README: all listed values are machine-learned estimates of what the stated method would give and should not be cited as calculations or measurements. Some random noise has been added.

Entry for interstitial Cl in the interfacial region of Sn/Si(111) (remark: an idealized interface): ML-estimated r2SCAN dopant segregation energy (best interface site relative to the semiconductor interior, negative if the interface is preferred) = -3.2 eV.
The ML-estimated r2SCAN+rVV10 data give the interfacial work of separation (both surfaces relaxed, impurity retained by the one that binds it more strongly) for a layer of Cu(111) on a substrate of Ti2N(111) (anti-rutile structure) with 4.7 atoms/nm² of O sandwiched between them (remark: this method has passed no lab check, and failed one on pairs that react) as 1.5 J/m².
The ML-estimated HSE06 value of the defect-pair binding energy (all species neutral, positive for attraction) for an extra Pt atom between lattice sites in the first coordination shell of substitutional B in Si is about 1.1 eV.
Evaluating the pair dissociation energy (energy needed to split the neutral pair into isolated neutral defects) for a defect pair in hafnon, HfSiO4 with an extra Co atom between lattice sites next to an extra Mn atom between lattice sites with ML-estimated HSE06 gives about 0.8 eV.
Within the ML-estimated r2SCAN approximation, the interfacial segregation energy for the Fe interstitial at an interface site in the TaB2/Si(111) stack (remark: an idealized interface) takes the value about -2.2 eV.
The binding energy for a defect pair in SiGe (F-43m) with substitutional B on the Ge site next to the S-on-Ge substitution (remark: all defects neutral), according to ML-estimated HSE06, is 1.43 eV.
For the interface segregation energy (lowest-energy interface site minus semiconductor bulk site) for a single F interstitial in the interfacial region of alpha-FeSi2/SiGe(001) (remark: an idealized interface), the ML-estimated r2SCAN value is -2.94 eV.
